{"compound": "KSi2BO6", "space_group": "C2", "system": "(101) surface", "method": "ML-r²SCAN", "VBM depth below vacuum [eV]": 6.11}
{"compound": "FeYbF4", "space_group": "Pnma", "system": "(010) surface", "method": "ML-r²SCAN", "VBM depth below vacuum [eV]": 3.02}
{"compound": "ErBa2O3Cl(1 1 0) slab", "space_group": "P4/nmm", "method": "ML-r²SCAN", "remark": "4f levels left out", "VBM depth below vacuum [eV]": 4.83}
{"compound": "CdNa6GeSb2P3(0001) slab", "space_group": "R-3m", "method": "ML-r2SCAN+rVV10", "VBM depth below vacuum [eV]": 3.00}
{"compound": "KErSe2O6(1 0 0) slab", "space_group": "Pnma", "method": "ML-r²SCAN", "remark": "4f levels left out", "VBM depth below vacuum [eV]": 5.90}
{"compound": "K2CsSeF(4 0 -1) slab", "space_group": "C2/m", "method": "ML-r²SCAN", "VBM depth below vacuum [eV]": 2.88}
{"compound": "CsPTeO6", "space_group": "Imma", "system": "(011) surface", "method": "ML-r²SCAN", "VBM depth below vacuum [eV]": 4.74}
{"compound": "Ca3Zn2N2Te2", "space_group": "R-3m", "system": "(10-17) surface", "method": "ML-r2SCAN+rVV10", "VBM depth below vacuum [eV]": 4.20}